These calculated values have been blurred a little, so none is exact

Formula	Space group	Case	Functional	Remark	Result
indium gallium zinc oxide	P2/m	defect pair of an O interstitial and Ga on the Zn site (O_i–Ga_Zn), an ordered alloy	approximate hybrid DFT (HSE06)	-	complex binding energy for Ga_Zn[+1] + O_i[0] → (Ga_Zn-O_i)[+1] (isolated defects minus complex) -0.33 eV
zinc monoxide	-	defect pair of a Zn vacancy and Al on the Zn site (V_Zn–Al_Zn)	approximate hybrid DFT (HSE06)	-	complex binding energy for Al_Zn[+1] + V_Zn[-2] → (Al_Zn-V_Zn)[-1] (isolated defects minus complex) 1.17 eV
monoclinic zirconium(IV) oxide	P21/c	defect pair of a Zr vacancy and Nb on the Zr site (V_Zr–Nb_Zr)	approximate hybrid DFT (HSE06)	the host may rearrange around Nb_Zr–v_Zr(+1); the host may rearrange around v_Zr(0); v_Zr can rearrange into a lower defect	complex binding energy for Fermi level at the host's own trapped hole's level (isolated defects minus complex) 0.26 eV
o-hafnium(IV) oxide	Pca21	defect pair of interstitial H and Mg on the Hf site (H_i–Mg_Hf)	approximate hybrid DFT (HSE06)	the host may rearrange around Mg_Hf–H_i(+1); the host may rearrange around Mg_Hf(0)	complex binding energy for Mg_Hf[0] + H_i[+1] → (Mg_Hf-H_i)[+1] (isolated defects minus complex) 0.63 eV
alpha-quartz germanium(IV) oxide	-	defect pair of interstitial H and interstitial H (H_i–H_i)	approximate hybrid DFT (HSE06)	-	complex binding energy for neutral pair from neutral constituents (isolated defects minus complex) 2.47 eV
2H-WSe2	P63/mmc	N on Se's site next to Nb on W's site	approximate hybrid DFT (HSE06)	-	complex binding energy for neutral pair from neutral constituents (isolated defects minus complex) 0.81 eV
4H-carborundum	-	defect pair of F on the C site and B on the Si site (F_C–B_Si)	approximate hybrid DFT (HSE06)	-	complex binding energy for B_Si[-1] + F_C[+3] → (B_Si-F_C)[+2] (isolated defects minus complex) 3.16 eV
gallium mononitride	-	defect pair of a Ga vacancy and Ca on the Ga site (V_Ga–Ca_Ga)	approximate hybrid DFT (HSE06)	Ca_Ga–v_Ga(+1) can rearrange into a lower defect; the host may rearrange around Ca_Ga–v_Ga(+1); Ca_Ga–v_Ga can rearrange into a lower defect	complex binding energy for Ca_Ga[0] + V_Ga[+1] → (Ca_Ga-V_Ga)[+1] (isolated defects minus complex) 2.11 eV
ordered Hf0.5Zr0.5O2	Pc	defect pair of Y on the Zr site and Sr on the Hf site (Y_Zr–Sr_Hf), an ordered alloy	approximate hybrid DFT (HSE06)	the host may rearrange around Sr_Hf–Y_Zr(0); the host may rearrange around Sr_Hf(+1)	complex binding energy for Sr_Hf[+1] + Y_Zr[-1] → (Sr_Hf-Y_Zr)[0] (isolated defects minus complex) -0.24 eV
aluminium nitride	-	defect pair of Ga on the Al site and Ca on the Al site (Ga_Al–Ca_Al)	approximate hybrid DFT (HSE06)	-	complex binding energy for E_F = E_v + E_g/2 (isolated defects minus complex) -0.05 eV
alpha-Al2O3	R-3c	Ga on Al's site next to Y on Al's site	approximate hybrid DFT (HSE06)	-	complex binding energy for Ga_Al[0] + Y_Al[+1] → (Ga_Al-Y_Al)[+1] (isolated defects minus complex) 0.17 eV